# Values estimated by a neural network for possibly hypothetical materials (not first-principles results)

Calculations on non-crystalline Si24.8Al10.6B3.9O39.5N21.2 with ML-r2SCAN+rVV10 (remark: a learned potential made the glass) yield a formation energy per atom of -2.2 eV/atom.
Calculations on Zn_{i} in CaZn3Cu16O12 (space group P4/m, tetragonal) (growth conditions most conducive to defect formation) with ML-r2SCAN with HSE06 band edges (remark: further charges may be stable) yield a defect formation energy with EF halfway between the VBM and CBM of 2.5 eV.
Calculations on Cd2SiGeMo2P8 (space group P1) with ML-r2SCAN+rVV10 yield an effective hole mass of 0.8 mₑ.
With ML-r2SCAN with HSE06 band edges, we obtain for PtTe deposited on AlN(10-10) (remark: this method failed a lab check) an Ec − EF at the interface of 3.2 eV.
Calculations on Y2NiGe2 (space group Pmma, orthorhombic) with ML-DFT-r2SCAN yield a plasma energy ħω_p of 2.7 eV.
Calculations on Cu hopping between interstitial positions in wurtz-stannite Cu2MgSiS4 (ion charge: 1, path: the easiest) with ML-r2SCAN on a learned potential's paths yield a migration barrier of 0.2 eV.
With ML-r2SCAN with HSE06 band edges, we obtain for Mo3Os on Si(111) (remark: this method failed a lab check) an Ec − EF at the interface of 0.5 eV.
With ML-r2SCAN+rVV10 with HSE06 band edges, we obtain for monolayer MoTe2 on Pt(110) (remark: this method failed a lab check) an Ec − EF at the interface of 0.8 eV.